Estimated by a model fitted to DFT

LaZn(110) (Pm-3m)/ZrO2(100) (P42/nmc) / ML-estimated r2SCAN+rVV10 (remark: this method failed a lab check: work of separation) / work of separation 2.47 J m-2
Hf3Te2(001) (I4/mmm)/LaAlO3(01-12) (R-3c) / ML-estimated r2SCAN+rVV10 (remark: this method failed a lab check: work of separation) / work of separation 0.37 J m-2
Ti2Se(110) (Pnnm)/Co2MnSi(110) (Fm-3m) / ML-estimated r2SCAN+rVV10 / work of separation 3.35 J m-2
V3Sb(100) (Pm-3n)/V3Ge(111) (Pm-3n) / ML-estimated r2SCAN+rVV10 / work of separation 4.55 J m-2
Ge(110) (Fd-3m)/Mg2NF(101) (I41/amd) / ML-estimated r2SCAN+rVV10 / work of separation 1.06 J m-2
ZrTe2(0001) (P-3m1)/ScRh3(111) (Pm-3m) / ML-estimated r2SCAN+rVV10 / work of separation 1.53 J m-2
F-43m BeTe(100) on I-4 ZnGa2Se4(100) / ML-estimated r2SCAN+rVV10 / work of separation 0.58 J m-2
AlTi4N3(0001) (P63/mmc)/Mo(111) (Im-3m) / ML-estimated r2SCAN+rVV10 / work of separation 4.37 J m-2